Estimates from a network trained on simulations:

ML-r2SCAN+rVV10 run on Ag6Br5Cl in P3m1, No. 156 finished: valence-band hole effective mass = 1.40 m0
ML-r2SCAN+U run on Ba2F8Mo in C2/m, No. 12 finished: predicted band-gap energy = 2.10 eV
ML-r2SCAN run on Ir2P10Pt3(100) surface in P21/c, No. 14 finished: ionization potential (IP) = 5.54 eV
ML-r2SCAN run on film of HfGe2 on Si(110) finished: interfacial energy = 0.73 J/m^2
ML-r2SCAN run on As2CaRh5(001) surface in Immm, No. 71 finished: electron work function = 3.39 eV
ML-r2SCAN+rVV10 run on Cu3In2Ga3As2S6 in P-4m2 finished: predicted band-gap energy = 0.35 eV
ML-r2SCAN+rVV10 run on GaP (gallium phosphide) in F-43m, No. 216, (211) surface finished: ionization potential (IP) = 5.34 eV
ML-r2SCAN+rVV10 with HSE06 band edges run on P63mc CdS(11-20) on I23 Bi12GeO20(100) finished: Ev(CdS) - Ev(Bi12GeO20) = 0.53 eV
ML-r2SCAN run on CNP2Ti4 in P-3m1, No. 164 finished: E_form = -1.34 eV/atom
ML-HSE06 run on GaGeAs2 in Cm, (010) surface, from the bulk band edges finished: ionization potential (IP) = 5.09 eV
ML-r2SCAN run on K7Fe5S10 in C2/c, (11-2) surface finished: DFT-r2SCAN adsorption energy of atomic oxygen = 0.99 eV
ML-r2SCANh run on B2Bi4Fe2S3Te8 in Pc, No. 7 (remark: without LO-TO splitting) finished: highest Γ-point phonon frequency = 919 cm-1